{"formula": "cubic Co(111) grown on orthorhombic Ru4Si3(001)", "xc": "ML-r²SCAN+rVV10", "minimum atom–atom distance between film and substrate [Å]": 2.30}
{"formula": "I-42m Cu2CdSiTe4(110) on R-3m Bi2Se3(0001)", "xc": "ML-r²SCAN+rVV10", "minimum atom–atom distance between film and substrate [Å]": 2.39}
{"formula": "orthorhombic InS(010) grown on tetragonal BaHI(001)", "xc": "ML-r²SCAN+rVV10", "minimum atom–atom distance between film and substrate [Å]": 3.28}
{"formula": "Fd-3m LaNi2(111) on P63/mmc Ru(10-10)", "xc": "ML-r²SCAN+rVV10", "minimum atom–atom distance between film and substrate [Å]": 2.48}
{"formula": "hexagonal Ti(10-11) grown on tetragonal AgGaS2(110)", "xc": "ML-r²SCAN+rVV10", "minimum atom–atom distance between film and substrate [Å]": 2.34}
{"formula": "tetragonal In(110) grown on tetragonal ZnGa2Te4(100)", "xc": "ML-r²SCAN+rVV10", "minimum atom–atom distance between film and substrate [Å]": 2.86}
{"formula": "trigonal MgO2H2(0001) grown on cubic InP(110)", "xc": "ML-r²SCAN+rVV10", "minimum atom–atom distance between film and substrate [Å]": 2.50}
{"formula": "orthorhombic BaPdS2(010) grown on cubic ThO2(111), lattice match 2", "xc": "ML-r²SCAN+rVV10", "minimum atom–atom distance between film and substrate [Å]": 2.75}
{"formula": "orthorhombic Sc2Se3(001) grown on cubic LiI(100)", "xc": "ML-r²SCAN+rVV10", "minimum atom–atom distance between film and substrate [Å]": 2.62}
{"formula": "trigonal CaCd2P2(0001) grown on monoclinic Nb2Se3(10-1)", "xc": "ML-r²SCAN+rVV10", "minimum atom–atom distance between film and substrate [Å]": 2.80}
{"formula": "P6422 TaSi2(0001) on Pnma Ru2Si(010), fit 2", "xc": "ML-r²SCAN+rVV10", "minimum atom–atom distance between film and substrate [Å]": 2.34}
{"formula": "R-3m NaN3(01-12) on P42/mnm MnO2(100)", "xc": "ML-r²SCAN+rVV10", "minimum atom–atom distance between film and substrate [Å]": 2.15}
{"formula": "orthorhombic Sr2GeSe4(010) grown on cubic Cu3TaS4(110), lattice match 2", "xc": "ML-r²SCAN+rVV10", "minimum atom–atom distance between film and substrate [Å]": 2.33}
{"formula": "orthorhombic BaZnOS(110) grown on tetragonal AgTaF6(001)", "xc": "ML-r²SCAN+rVV10", "minimum atom–atom distance between film and substrate [Å]": 2.09}
{"formula": "rhombohedral AgScO2(01-12) grown on cubic Si(100)", "xc": "ML-r²SCAN+rVV10", "minimum atom–atom distance between film and substrate [Å]": 1.68}
{"formula": "hexagonal WSe2(0001) grown on SrAl4S7(110) [C2/c]", "xc": "ML-r²SCAN+rVV10", "minimum atom–atom distance between film and substrate [Å]": 3.05}
{"formula": "monoclinic AlGa3N4(010) [wurtzite (11-20)] grown on cubic YAg(110)", "xc": "ML-r²SCAN+rVV10", "minimum atom–atom distance between film and substrate [Å]": 2.24}
{"formula": "cubic CdS(110) grown on tetragonal CuPN2(110)", "xc": "ML-r²SCAN+rVV10", "minimum atom–atom distance between film and substrate [Å]": 2.12}
{"formula": "hexagonal LaZn5(10-10) grown on orthorhombic Sb2S3(100)", "xc": "ML-r²SCAN+rVV10", "minimum atom–atom distance between film and substrate [Å]": 2.33}
{"formula": "cubic TiPtGe(110) grown on tetragonal BaTiO3(110)", "xc": "ML-r²SCAN+rVV10", "minimum atom–atom distance between film and substrate [Å]": 1.86}
{"formula": "trigonal Sc2C(0001) grown on cubic BaSnO3(100)", "xc": "ML-r²SCAN+rVV10", "minimum atom–atom distance between film and substrate [Å]": 2.10}
{"formula": "Fm-3m Tl2PtCl6(110) on Pmn21 Cu2CdSiS4(010)", "xc": "ML-r²SCAN+rVV10", "minimum atom–atom distance between film and substrate [Å]": 2.52}
{"formula": "orthorhombic PdGe(011) grown on tetragonal Ba2OTe(001), lattice match 2", "xc": "ML-r²SCAN+rVV10", "minimum atom–atom distance between film and substrate [Å]": 2.75}
{"formula": "trigonal SrMg2Sb2(10-11) grown on orthorhombic BaZnOS(110)", "xc": "ML-r²SCAN+rVV10", "minimum atom–atom distance between film and substrate [Å]": 1.97}